{"compound": "copper zinc germanium selenide", "space_group": "I-42m", "system": "interstitial H (H_i), defect formation energy minimized over growth conditions", "method": "ML-r²SCAN with HSE06 band edges", "remark": "further charges may be stable", "formation energy with Fermi level in mid gap [eV]": 1.66}